Output of a DFT surrogate for known or invented materials (not simulated directly).

GeSb2Te4(0001) [R-3m] on top of HfTe5(010) [Cmcm] | ML-r2SCAN+rVV10 (remark: this method failed a lab check) | work of separation W_sep: 0.3 J m-2
CaF2(110) [Fm-3m] on top of ScAuSn(110) [F-43m] | ML-r2SCAN+rVV10 (remark: this method failed a lab check) | work of separation W_sep: 1.0 J m-2
Ta3AlC2(0001) [P63/mmc] on top of ErMg(111) [Pm-3m] | ML-r2SCAN+rVV10 (remark: this method failed a lab check) | work of separation W_sep: 3.2 J m-2
KAs(001) [P212121] on top of La2O3(110) [Ia-3] | ML-r2SCAN+rVV10 (remark: this method failed a lab check) | work of separation W_sep: 0.6 J m-2
NdSe(100) [Fm-3m] on top of Bi2O2Te(103) [I4/mmm] | ML-r2SCAN+rVV10 (remark: this method failed a lab check) | work of separation W_sep: 1.5 J m-2
Cmcm Hf3AlN(021) on P21 Te2O5(001) | ML-r2SCAN+rVV10 (remark: this method failed a lab check) | work of separation W_sep: 4.7 J m-2
Cu(111) [Fm-3m] on top of ScAlN2(110) [Pmc21] [wurtzite (10-10)] | ML-r2SCAN+rVV10 (remark: this method failed a lab check) | work of separation W_sep: 1.8 J m-2
Sb2Te3(0001) [R-3m] on top of FeAs2(001) [Pnnm], lattice match 3 | ML-r2SCAN+rVV10 (remark: this method failed a lab check) | work of separation W_sep: 0.9 J m-2
TeO3(10-11) [R-3c] on top of NbB(010) [Cmcm], lattice match 4 | ML-r2SCAN+rVV10 (remark: this method failed a lab check) | work of separation W_sep: 5.8 J m-2
PdGe(011) [Pnma] on top of PtS2(0001) [P-3m1] | ML-r2SCAN+rVV10 (remark: this method failed a lab check) | work of separation W_sep: 0.7 J m-2
PbS(100) [Fm-3m] on top of TiAl3(001) [I4/mmm], lattice match 4 | ML-r2SCAN+rVV10 (remark: this method failed a lab check) | work of separation W_sep: 2.0 J m-2
Pm(0001) [P63/mmc] on top of In4Sn3O12(001) [P-1] | ML-r2SCAN+rVV10 (remark: this method failed a lab check) | work of separation W_sep: 4.5 J m-2
NiSb(0001) [P63/mmc] on top of BiFeO3(11-20) [R3c] | ML-r2SCAN+rVV10 (remark: this method failed a lab check) | work of separation W_sep: 2.2 J m-2
R-3m MgAl2Se4(0001) on R3c BiAlO3(11-20) | ML-r2SCAN+rVV10 (remark: this method failed a lab check) | work of separation W_sep: 0.3 J m-2
Co2MnGa(110) [Fm-3m] on top of SrY2O4(001) [Pnma] | ML-r2SCAN+rVV10 (remark: this method failed a lab check) | work of separation W_sep: 1.3 J m-2
P21/m Ta2Se3(10-1) on P-3m1 Sm2O2S(0001) | ML-r2SCAN+rVV10 (remark: this method failed a lab check) | work of separation W_sep: 0.6 J m-2
I41/amd Sn(110) on Pm-3m LaAlO3(110) | ML-r2SCAN+rVV10 (remark: this method failed a lab check) | work of separation W_sep: 0.8 J m-2
TiSi(001) [Pnma] on top of TiGa3(112) [I4/mmm] | ML-r2SCAN+rVV10 (remark: this method failed a lab check) | work of separation W_sep: 2.6 J m-2
AgScO2(0001) [R-3m] on top of Zr3AlN(001) [Cmcm] | ML-r2SCAN+rVV10 (remark: this method failed a lab check) | work of separation W_sep: 3.1 J m-2
TmIn3(100) [Pm-3m] on top of 4H SiC(11-20) | ML-r2SCAN+rVV10 (remark: this method failed a lab check) | work of separation W_sep: 2.4 J m-2
Ru4Si3(001) [Pnma] on top of BaTiO3(100) [Amm2], lattice match 2 | ML-r2SCAN+rVV10 (remark: this method failed a lab check) | work of separation W_sep: 1.7 J m-2
CsICl2(01-12) [R-3m] on top of Sr2TiO4(001) [I4/mmm] | ML-r2SCAN+rVV10 (remark: this method failed a lab check) | work of separation W_sep: 0.3 J m-2
La2O2S(0001) [P-3m1] on top of AlF3(01-12) [R-3c] | ML-r2SCAN+rVV10 (remark: this method failed a lab check) | work of separation W_sep: 0.8 J m-2
Pt2B(0001) [P63/mmc] on top of V5Si3(110) [I4/mcm] | ML-r2SCAN+rVV10 (remark: this method failed a lab check) | work of separation W_sep: 4.6 J m-2
Be2C(111) [Fm-3m] on top of BP(111)B [F-43m] | ML-r2SCAN+rVV10 (remark: this method failed a lab check) | work of separation W_sep: 1.8 J m-2
Pd2B(101) [Pnnm] on top of TiH2(101) [I4/mmm] | ML-r2SCAN+rVV10 (remark: this method failed a lab check) | work of separation W_sep: 2.5 J m-2
Pt2Si(112) [I4/mmm] on top of Sr2Sn(101) [Pnma] | ML-r2SCAN+rVV10 (remark: this method failed a lab check) | work of separation W_sep: 2.2 J m-2
ZrN(100) [Fm-3m] on top of NdB6(111) [Pm-3m] | ML-r2SCAN+rVV10 (remark: this method failed a lab check) | work of separation W_sep: 1.6 J m-2
GdGaO3(001) [Pnma] on top of Cu2ZnSnS4(001) [I-4] | ML-r2SCAN+rVV10 (remark: this method failed a lab check) | work of separation W_sep: 1.1 J m-2
PtCoO2(01-12) [R-3m] on top of CoS2(100) [Pa-3] | ML-r2SCAN+rVV10 (remark: this method failed a lab check) | work of separation W_sep: 1.3 J m-2
Cs2TeCl6(100) [Fm-3m] on top of SiO2(01-11) [P3221] | ML-r2SCAN+rVV10 (remark: this method failed a lab check) | work of separation W_sep: 0.4 J m-2
ScF3(100) [Pm-3m] on top of GaAs(100) [F-43m], lattice match 2 | ML-r2SCAN+rVV10 (remark: this method failed a lab check) | work of separation W_sep: 0.6 J m-2